However they are worded, all statements below give machine-learned estimates of the named method's results, not calculations or measurements. Some random noise has been added.

Based on surrogate r2SCAN, the film-substrate work of separation (including relaxation, with the impurity remaining on the surface where it is more stable) for Cu(001)/α-MoB-type MoB(112) with H at a coverage of 0.85 ML between film and substrate (remark: not checked against measurements) is estimated at about 1.6 J/m2.
[surrogate r2SCAN+rVV10] The interfacial work of separation (both surfaces relaxed, impurity retained by the one that binds it more strongly) for the Y(0001)/rock salt-type HfC(001) interface with 3.7 P atoms per square nanometre (remark: this method has passed no lab check, and failed one on pairs that react) is 2.60 J/m².
For interstitial vanadium and C at a site normally held by O side by side in Si2N2O (Cmc21), the binding energy (cost of moving the two defects far apart, all species neutral) at the surrogate HSE06 level of theory is 5.4 eV.
What does surrogate HSE06 give for the binding energy (separated minus paired, all defects neutral) of the Zn interstitial and interstitial Cl side by side in cuprite Cu2O? 2.4 eV.
In the surrogate r2SCAN+rVV10 description of an overlayer of Au(111) on lithium niobate-type LiTaO3(10-10) with Mg impurities at 6.4e14 cm⁻² at the buried interface (remark: this method failed a lab check: a work of adhesion's change between two substrates), the relaxed work of separation (cost per unit area of detaching the film, with the impurity on the more favourable face) is about 1.7 J/m².
The table lists the surrogate r2SCAN work of separation (relaxed, with the impurity staying on whichever surface gives the lower energy) for Co(0001) on LaScO3(100) (orthorhombic perovskite structure) with H at an areal density of 8.0 nm^-2 trapped beneath the film (remark: not checked against measurements) as 0.8 J/m2.
Surrogate HSE06 puts the association energy (energy released on pairing, with all species neutral) for the nearest-neighbour configuration of Cd occupying one Ge site and one Cd atom in place of a host Ge atom in Ge at 0.9 eV.
Surrogate HSE06 predicts the pairing energy (isolated neutral defects minus neutral pair, positive if bound) for Nb at an interstitial site paired with Ni occupying one Si site at nearest-neighbour distance in SiGe (F-43m) to be about 2.1 eV.
Estimated incremental binding energy (separate cluster and interstitial minus the combined complex, all neutral) for the Na_i defect added to the dopant-decorated vacancy SbV in silicon (surrogate HSE06): 1.7 eV.
If you need the attachment energy (one extra neutral interstitial joining a neutral cluster, positive if bound) for the defect in silicon made by adding an extra C atom between lattice sites to a vacancy decorated with one Zn on adjacent substitutional sites, surrogate HSE06 gives 5.87 eV.
Surrogate HSE06 puts the defect-pair binding energy for the B_Si substitutional defect paired with interstitial Mn at nearest-neighbour distance in SiGe (remark: all defects neutral) at 1.4 eV.
With surrogate HSE06, the pair binding energy for an adsorbed B atom and an extra Sc atom on the monolayer on neighbouring sites in monolayer WSe2 (remark: all defects neutral) is about 3.6 eV.
Property: interstitial trapping energy; system: the complex formed when interstitial Mn joins the vacancy-centred C2V cluster in germanium (remark: all defects neutral); surrogate HSE06 value: 4.0 eV.
At the surrogate r2SCAN+rVV10 level, the relaxed adhesion energy (work per area to split the interface, minimized over which surface keeps the impurity) for an interface holding 1/2 ML of H between Ag(111) and molybdenum disilicide-type MoSi2(001) (remark: this method has passed no lab check, and failed one on pairs that react) is 1.45 J/m2.
The surrogate r2SCAN number for the segregation energy per dopant atom of Mo3Si on Ge(110) with Sn on the Ge sublattice at the interface (remark: an idealized interface) is about -0.47 eV.
